Compound & Space group & Theory & Plasma energy ħω_p [eV] \\
\hline
Rb$_2$Sr$_3$Pa$_3$Cu$_4$Ni$_3$ & R$\bar{3}$m & ML-r²SCAN & 2.0 \\